* rhombohedral Li₆Ba₂SrTe₆ in R3̄: ML-HSE06 predicted bandgap 2.92 eV
* trigonal Ba₃YSbTeS₃ in P3̄, (32̄1̄1)-oriented surface: ML-r2SCAN+rVV10 ionisation energy 3.51 eV
* amorphous Al40Nb32Hf18Ti10 oxide: ML-r2SCAN with HSE06's shift (remark: a learned potential made the glass; this method failed a lab check) predicted Tauc optical gap 4.30 eV
* trigonal Fe₄Ga₂O₉ in P3̄c1: ML-r2SCAN orientation-averaged linear expansion coefficient α(300 K) 7.5 ppm/K
* orthorhombic Dy₂CuGa₂O₇ in Pnnm: ML-r2SCAN shear modulus 65 GPa
* orthorhombic Sr₃BiAs in Pmmn: ML-r2SCAN+rVV10 bulk elastic modulus 33.6 GPa
* tetragonal V₂Zn₃ in I4/mmm, one zinc and one vanadium atom with their lattice sites swapped, charge: 0: ML-r2SCAN defect formation energy E_form of a closely spaced antisite pair 0.99 eV
* monoclinic YI₃ in P2₁/c, neutral iodine vacancy, in the iodine-rich limit: ML-r2SCAN+rVV10 defect formation energy 3.20 eV